Formula	Space group	Functional	d ln μ/d ln V of the magnetic moment μ
FeAu4Pt3	P2/m	ML-DFT-r2SCAN	0.3
Cu2(GeO4)3	R-3	ML-r2SCAN+U	0.2
Y2InFeGe4Pt2	I-4m2	ML-DFT-r2SCAN	1.0
Ti3NiPt2Ga2Sn	Amm2	ML-DFT-r2SCAN	2.3